Estimates for ideal, clean interfaces

{"formula": "tetragonal YPO4 (100) covered by α-Ga (111)", "xc": "surrogate r2SCAN+rVV10", "remark": "this method failed a lab check: work of separation", "work of separation [J/m²]": 0.62}
{"formula": "tetragonal TiAl3 (101) covered by tetragonal TiSb2 (112)", "xc": "surrogate r2SCAN+rVV10", "work of separation [J/m²]": 2.35}
{"formula": "Fm-3m LaTe(100) on P63/mmc Ti2AlN(10-10)", "xc": "surrogate r2SCAN+rVV10", "work of separation [J/m²]": 0.99}
{"formula": "Fm-3m TaC(100) on Cmc21 Si2N2O(110)", "xc": "surrogate r2SCAN+rVV10", "remark": "this method failed a lab check: work of separation", "work of separation [J/m²]": 1.48}